Task: estimate the ML-r2SCAN result for a neutral Ge vacancy in Ge5Te6 (C2/m) (germanium chemical potential at its upper limit).
Answer: defect formation enthalpy ΔHf 0.29 eV

Task: estimate the ML-r²SCAN+rVV10 on a learned potential's paths result for V_Te migration in YSb3Te6 (R-3m) (ion charge: -2, path: the easiest).
Answer: activation energy for migration 1.30 eV

Task: estimate the ML-HSE06 with spin–orbit coupling result for an In0.375Al0.625As0.75P0.25/InP heterostructure on a (001) GaSb substrate (remark: this method failed a lab check).
Answer: Ev(In0.375Al0.625As0.75P0.25) - Ev(InP) 0.12 eV

Task: estimate the ML-r2SCAN result for W4Nb3Y2(130) surface (P4/m).
Answer: work function Φ 3.51 eV

Task: estimate the ML model of a learned potential result for a-(Y2O3)0.452(SiO2)0.413(Sc2O3)0.135.
Answer: mass per unit volume 4.34 g/cc

Q: What does ML-r2SCAN give for SnSb2O4 (P21/c)?
A: The hole effective mass mh* is 1.10 m_0.

Task: estimate the ML-r2SCAN result for InY6Se3S2(31-1) surface (C2/m).
Answer: work function Φ 2.86 eV

Q: What does ML-r²SCAN+rVV10 give for a-Si77H19B4 (mass density 2.491 g cm⁻³) (remark: a learned potential made the glass)?
A: The Young's modulus E is 121 GPa.